# Neural-network predictions for known or invented materials (not calculations)

Calculations on BaHf0.5Ti0.5O3/CaZrO3 on PbHfO3(001) with an ML model of a dielectric-dependent hybrid+SOC (remark: this method failed a lab check) yield a valence band offset of the first layer with respect to the second layer of 0.42 eV.
Calculations on KTa0.25Sb0.75O3/Sr0.5Pb0.5HfO3 on La0.5Bi0.5Al0.5Sc0.5O3(001) with an ML model of a dielectric-dependent hybrid+SOC (remark: this method failed a lab check) yield a valence band offset of the first layer with respect to the second layer of -1.78 eV.